| Compound | Space group | System | Theory | Remark | Result |
|---|---|---|---|---|---|
| VTiCsCl6 | C2 | - | ML-HSE06 | - | predicted band gap 2.3 eV |
| glassy K–Si–O–N (26.2 at.% K, 22.3 at.% Si, 39.2 at.% O and 12.4 at.% N) | - | - | ML-r²SCAN | a learned potential made the glass | zero-frequency dielectric constant 8 |
| Zn2CdF6 | C2/m | - | ML-HSE06 | - | predicted band gap 5.5 eV |
| ZrHf3O8 | P1 | F-on-O substitution (F_O) | ML-r2SCAN with HSE06 band edges | further charges may be stable | E(+/0) - E_VBM 5.2 eV |
| Li2Si3B4O13 | P-62c | - | ML-r²SCAN | - | r2SCAN electronic dielectric constant 2.4 |
| ZnPd11Ca | C2/m | neutral Ca-site vacancy (V_Ca), calcium-rich environment | ML-r²SCAN | - | defect formation enthalpy ΔHf 4.7 eV |
| Mo5Ag2Mg4(101) slab | P2/m | - | ML-r²SCAN | - | surface formation energy 1.5 J m⁻² |
| VN(100) contact to single-layer GaTe | - | - | ML-r2SCAN+rVV10 with HSE06 band edges | this method failed a lab check | n-type SBH 0.4 eV |
| Ba0.5Pb0.5Ti0.5Ge0.5O3/LaScO3 on SrSnO3(001) | - | - | an ML model of a dielectric-dependent hybrid + SOC | this method failed a lab check | conduction-band offset (second layer minus the first layer) 2.0 eV |
| Tc2V2Si(103) slab | I4/mmm | - | ML-r²SCAN | - | electron work function 4.4 eV |
| AlAsSb (93.75% Sb)/In0.1875Ga0.8125As0.25Sb0.75 interface, coherently strained to (001)-oriented InAs | - | - | ML-HSE06 + SOC | this method failed a lab check | conduction-band offset (second layer minus the first layer) -0.7 eV |
| ZrSe | P63/mmc | (10-11) surface | ML-r2SCAN+rVV10 | - | electron work function 3.4 eV |
| ZrSi3(100) slab | Pm-3m | - | ML-r²SCAN | - | surface formation energy 0.8 J m⁻² |
| tristrontium dibismuthide (Sr3Bi2) | R-3 | temp. 300 K | ML-r2SCAN+rVV10 | - | κ_lat without phonon-isotope scattering 1.0 W/(m K) |
| Sr2BN2F | Pnma | Be on B's site | ML-r2SCAN with HSE06 band edges | further charges may be stable | E(0/-) - E_VBM 1.0 eV |
| U3Cr3Ge18H16O24 | Cc | - | ML-r2SCAN+rVV10 | - | effective mass of electrons 20 m₀ |
| Hf3Cu electrode on a-SiO2 | - | - | ML-r²SCAN | a learned potential made the glass; this method failed a lab check | metal gate effective work function 3.8 eV |
| Ir2FeW(001) slab | I4/mmm | - | ML-r²SCAN | - | surface formation energy 3.1 J m⁻² |
| NbSi electrode on a-HfO2 | - | - | ML-r²SCAN | a learned potential made the glass; this method failed a lab check | metal gate effective work function 3.9 eV |
| β-AlGaO3/β-In0.25Ga1.75O3 on β-AlIn0.5Ga0.5O3(010) | - | - | an ML model of a dielectric-dependent hybrid + SOC | this method failed a lab check | conduction-band offset (second layer minus the first layer) -1.2 eV |
| Mn3Mo | P4/mmm | - | ML-PBEsol + SOC | - | resistivity ρ at 300 K 47 uOhm cm |
| Rh(111) contact to single-layer WS2 | - | - | ML-r2SCAN+rVV10 | - | work per unit area to rigidly separate the interface 1.4 J m⁻² |
| Pt8Be12Ta3Hf3La6 | Amm2 | - | ML-r²SCAN | - | resistivity ρ at 300 K 80 uOhm cm |
| Mg(10-10) contact to single-layer SnSe | - | - | ML-r2SCAN+rVV10 with HSE06 band edges | this method failed a lab check | n-type SBH 0.4 eV |
| Zr(0001) in contact with LiCl(001) (rock salt structure) | - | - | ML-r2SCAN+rVV10 | this method failed a lab check | ideal work of separation 0.5 J m⁻² |
| MnSrB2O5 | P-1 | - | ML-r2SCAN+U and HSE06 | - | static k value 9 |
| Mo(110) in contact with HfSiO4(101) (zircon structure) | - | - | ML-r2SCAN+rVV10 with HSE06 band edges | - | n-type SBH 3.0 eV |
| AgY7Li2Se8S4 | P-1 | - | ML-G0W0 with spin-orbit coupling | - | predicted band gap 2.7 eV |
| In2Sc7B10Sb | P3m1 | - | ML-r²SCAN | - | predicted band gap 0.0 eV |
| MgHgS2 | P3m1 | Hg and Mg on each other's sites, charge: 0 | ML-r²SCAN | - | formation energy of a pair of neighbouring anti-site defects -0.1 eV |
| rhombohedral GeTe(11-20) contacted by hexagonal Ru(0001) | - | - | ML-r2SCAN+rVV10 with HSE06 band edges | this method failed a lab check | n-type SBH 0.4 eV |
| GaInGe2Te(130) slab | C2221 | - | ML-r2SCAN+rVV10 | - | surface formation energy 0.7 J m⁻² |